Crystal, Theory, Remark, Electron barrier [eV]
amorphous Si0.6Mg0.4O1.16N0.29/GaN, ML-r2SCAN with hybrid band edges, a learned potential made the glass; this method failed a lab check, 2.83